{"compound": "Tm2ZnGe2O8", "space_group": "Cmcm", "method": "ML-r2SCAN shifted to the HSE06 gap", "direct-transition absorption coefficient α(589 nm) [per μm]": 0}
{"compound": "Eu2Al8InCo4P4", "space_group": "P-42m", "method": "ML-r2SCAN meta-GGA", "ratio of bulk to shear moduli (K/G)": 1.5}
{"compound": "KRh5S8 (potassium rhodium sulfide)", "space_group": "C2/m", "method": "ML-r2SCAN shifted to the HSE06 gap", "photon energy at which the direct absorption coefficient reaches 10 μm⁻¹ [eV]": 1.8}
{"compound": "CeNiRhSi2 (cerium nickel rhodium silicide)", "space_group": "I-4m2", "method": "ML-r2SCAN meta-GGA", "maximum plasma energy ħω_p [eV]": 3.5}
{"compound": "Cs2CeSc2Se6 (cesium cerium scandium selenide)", "space_group": "C2/m", "method": "ML-r2SCAN+rVV10", "estimated smallest valence-to-conduction band separation at the same k-point [eV]": 1.2}
{"compound": "Fe-Sn compound Fe4Sn", "space_group": "I4/m", "method": "ML-r2SCAN meta-GGA", "DOS at EF [per eV per atom]": 0.58}
{"compound": "Ga-Au compound GaAu23", "space_group": "Pnma", "method": "ML-r2SCAN meta-GGA", "vibrational contribution to the free energy at 298 K [meV atom⁻¹]": -80}
{"compound": "SrZn2TeO6", "space_group": "R3", "method": "ML-r2SCAN meta-GGA", "maximum k_t² [%]": 8.6}
{"compound": "Ag2In4Ge", "space_group": "C2/m", "method": "ML-r2SCAN meta-GGA", "ε2 at 5 eV excluding the intraband (Drude) term": 2.6}
{"compound": "ZnAlCrO4 (zinc aluminum chromium oxide)", "space_group": "Imma", "method": "ML-r2SCAN+U shifted to the HSE06 gap", "estimated onset–gap separation (E_onset − E_gap) [eV]": 0.29}
{"compound": "Ag2MnAs2S6", "space_group": "C2/m", "method": "ML-r2SCAN meta-GGA", "total magnetic moment per atom [μ_B/atom]": 0.00}
{"compound": "IrF4", "space_group": "Fdd2", "method": "ML-PBEsol+U", "maximum polar-mode LO frequency ωLO [cm^-1]": 680}
{"compound": "Bi6AuO12 (bismuth gold oxide)", "space_group": "R-3", "method": "ML-r2SCAN meta-GGA", "DOS at EF [per eV per atom]": 0.45}
{"compound": "Mg-Sc-Ta-Al compound Mg9Sc6Ta2Al4", "space_group": "Cmmm", "method": "ML-r2SCAN meta-GGA", "ε2 at 1.25 eV excluding the intraband (Drude) term": 38}
{"compound": "NaCaMgSbO", "space_group": "Pmmm", "system": "V_Mg (q = 0), μ_Mg at the Mg-rich limit", "method": "ML-r2SCAN meta-GGA", "formation energy before relaxation [eV]": 3.3}
{"compound": "Ba2Ca2Sb2Se", "space_group": "I4/mmm", "method": "ML-r2SCAN+rVV10 shifted to the HSE06 gap", "direct-transition absorption coefficient α(589 nm) [per μm]": 16}
{"compound": "CaMg3F8", "space_group": "P1", "method": "ML-r2SCAN+U", "ρ [g cm⁻³]": 3.1}
{"compound": "BaFe2Si2", "space_group": "I4/mmm", "system": "(001) surface", "method": "ML-r2SCAN meta-GGA", "average surface stress (fxx + fyy)/2 (positive in tension) [N/m]": 0.6}
{"compound": "Fr5As20I2Br3O30", "space_group": "P4/nmm", "method": "ML-r2SCAN meta-GGA", "vibrational contribution to the free energy at 100 K [meV atom⁻¹]": 50}
{"compound": "BaSiTeO6", "space_group": "P312", "method": "ML-r2SCAN meta-GGA", "maximum shear piezoelectric response d_shear [pC/N]": 5}
{"compound": "SrCu2(ScO3)2", "space_group": "C222", "system": "at 300 K", "method": "ML-r2SCAN meta-GGA", "isochoric heat capacity Cv [MJ/(m³ K)]": 2.8}
{"compound": "La2SO6", "space_group": "Pmn21", "method": "ML-r2SCAN meta-GGA", "estimated SOC-corrected band gap [eV]": 5.2}
{"compound": "Gd3(CoO3)Se3", "space_group": "Ama2", "method": "ML-r2SCAN meta-GGA", "Debye temp. [K]": 287}
{"compound": "NaPrSiSe4", "space_group": "P21", "system": "at 300 kelvin", "method": "ML-r2SCAN+rVV10", "heat-capacity-weighted anharmonic phonon linewidth as a percentage of frequency": 4.9}